Machine-learning estimates for possibly hypothetical materials (not first-principles results):

Crystal & Symmetry & Method & Spin-splitting parameter α of the valence band [eV Å] \\
\hline
LaHfSbO6 & P21/c & ML-r2SCAN + spin-orbit coupling & 0.000 \\
NaCdMoO$_{4}$(OH) & Pnma & ML-r2SCAN + spin-orbit coupling & 0.000 \\
RbSrGaP$_{2}$O$_{8}$ & C222 & ML-r2SCAN + spin-orbit coupling & 0.066 \\
RbH$_{14}$C$_{3}$BrF$_{6}$ & P$\bar{1}$ & ML-r2SCAN + spin-orbit coupling & 0.000 \\
BaSrSb$_{2}$ & P$\bar{6}$2m & ML-r2SCAN + spin-orbit coupling & 0.083 \\
ScZnPO & R$\bar{3}$m & ML-r2SCAN + spin-orbit coupling & 0.000 \\
Ba$_{6}$Ca$_{3}$Hf$_{3}$Re$_{3}$N$_{17}$ & P$\bar{1}$ & ML-r2SCAN + spin-orbit coupling & 0.000 \\
CsTlNpF$_{6}$ & P312 & ML-r2SCAN + spin-orbit coupling & 0.140 \\
K$_{10}$Ac$_{3}$La$_{2}$Bi$_{5}$O$_{20}$ & P$\bar{1}$ & ML-r2SCAN + spin-orbit coupling & 0.000 \\
C10H17I5OMnS2 & P-1 & ML-r2SCAN + spin-orbit coupling & 0.000 \\
K$_{4}$LiF$_{5}$ & R$\bar{3}$m & ML-r2SCAN + spin-orbit coupling & 0.000 \\
Li$_{3}$Mg$_{2}$F$_{7}$ & Cmc2$_{1}$ & ML-r2SCAN + spin-orbit coupling & 0.056 \\